These notes report only estimates from a machine-learned model of what the named methods would give, not calculations or measurements. Some random noise has been added.

With exchange and correlation described by ML-predicted r2SCAN+rVV10, the relaxed interfacial work of separation for the palladium(111)/WC-terminated ζ-Fe2N-structured ditungsten carbide (110) junction incorporating S at a dose of 6.7e14 cm^-2 (remark: this method has passed no lab check, and failed one on pairs that react) is 2.21 J/m².
As for the gold(111)/lithium niobate-structured lithium tantalate (10-10) junction incorporating 6.4 atoms of Mg per square nanometre (remark: this method failed a lab check: a work of adhesion's change between two substrates), the film-substrate work of separation (including relaxation, with the impurity remaining on the surface where it is more stable) with ML-predicted r2SCAN+rVV10 comes out at 1.6 J/m².
The ML-predicted r2SCAN+rVV10 functional places the interfacial work of separation for chromium(110) on FeB-structured titanium monoboride (101) with 4.3e14 atoms/cm² of O between them (remark: this method has passed no lab check, and failed one on pairs that react) at 2.82 J/m².
When vanadium(110) in contact with K-terminated cubic perovskite-structured potassium magnesium fluoride (001) across an interface containing an amount of F equivalent to 1/4 ML (remark: this method failed a lab check: a work of adhesion's change between two substrates) is treated with ML-predicted r2SCAN+rVV10, the relaxed work of separation (cost per unit area of detaching the film, with the impurity on the more favourable face) is 0.5 J/m².
For the thallium(0001)/sinoite-structured disilicon dinitride oxide (110) interface after the addition of S at a dose of 1.3e15 cm^-2 (remark: this method failed its lab check), the relaxed work of separation (impurity left on the energetically preferred surface) at the ML-predicted r2SCAN+rVV10 level of theory is 1.10 J/m².
The ML-predicted r2SCAN+rVV10 functional places the relaxed separation energy per unit area for rhodium(001) in contact with hafnium oxide (-111) (baddeleyite type) across an interface containing 9.2e14 atoms/cm² of F (remark: this method failed a lab check: a work of adhesion's change between two substrates) at 1.8 J/m².
With ML-predicted r2SCAN+rVV10, the relaxed film-substrate work of separation for the rhodium(001)/B-terminated aluminium diboride-structured niobium diboride (0001) interface after the addition of F at a dose of 5.2e14 cm^-2 (remark: this method has passed no lab check, and failed one on pairs that react) is 2.01 J/m².
For the interfacial work of separation for the nickel monoaluminide (110)/WSi-terminated W5Si3-structured pentatungsten trisilicide (110) junction incorporating 9.0e14 atoms/cm² of Cr (remark: this method has passed no lab check, and failed one on pairs that react), the ML-predicted r2SCAN+rVV10 value is 3.61 J/m².
The predicted film-substrate work of separation (including relaxation, with the impurity remaining on the surface where it is more stable) for hafnium oxide (210) (polar orthorhombic hafnia type) covered first with 7.0 atoms/nm² of Cl and then with silver(001) (remark: not checked against measurements), using ML-predicted r2SCAN meta-GGA, is 0.42 J/m².
We consider chromium(110) bonded to N-terminated tantalum nitride (0001) (tungsten carbide type) with N at 4.0 atoms per nm² in between (remark: not checked against measurements), for which the ML-predicted r2SCAN meta-GGA work of separation after relaxation is about 3.1 J/m².
According to ML-predicted r2SCAN meta-GGA, the work of separation (relaxed separated slabs minus the joined interface, per unit area, with the impurity on its preferred side) for rock salt-structured sodium chloride (110) covered first with Mn at a coverage of 0.75 ML and then with gold(001) (remark: not checked against measurements) equals 0.4 J/m².
